Q: What does ML-r2SCAN+rVV10 give for FeHfS$_9$Sr$_2$U$_2$ [#164] (at 300 K)?
A: The median heat-carrier lifetime is 13.2 ps.

Task: estimate the ML-r2SCAN+U result for Mn2O(PO4) [P21/c] (at 300 K).
Answer: median heat-carrier lifetime 3.31 ps

Q: What does ML-r2SCAN give for TiPoO4 [P21] (at 300 K)?
A: The median heat-carrier lifetime is 5.2 ps.

Task: estimate the ML-r2SCAN result for BaS$_4$Sc$_2$ [#62] (at 300 K).
Answer: median heat-carrier lifetime 11.7 ps

Q: What does ML-r2SCAN give for Ag$_2$I$_2$O$_{10}$Se$_3$Y$_4$ [#9] (at 300 K)?
A: The median heat-carrier lifetime is 6.0 ps.

Q: What does ML-r2SCAN give for GdO$_8$P$_2$Y [#119] (at 300 K)?
A: The median heat-carrier lifetime is 14.4 ps.

Q: What does ML-r2SCAN give for Ag$_2$Ga$_2$S$_6$Sn [#12] (at 300 K)?
A: The median heat-carrier lifetime is 6.6 ps.

Q: What does ML-r2SCAN give for Nd3Si2O8F [#62] (at 300 K)?
A: The median heat-carrier lifetime is 12.7 ps.

Task: estimate the ML-r2SCAN+rVV10 result for Ag$_2$FeInSe$_4$ [#31] (at 300 K).
Answer: median heat-carrier lifetime 10.1 ps

Q: What does ML-r2SCAN give for Ge$_2$K$_6$Mg$_3$Sn [#11] (at 300 K)?
A: The median heat-carrier lifetime is 6.2 ps.

Q: What does ML-r2SCAN give for BBr$_2$CCa$_3$N [#62] (at 300 K)?
A: The median heat-carrier lifetime is 5.1 ps.

Q: What does ML-r2SCAN+U give for AsBiCrO$_6$ [#5] (at 300 K)?
A: The median heat-carrier lifetime is 4.09 ps.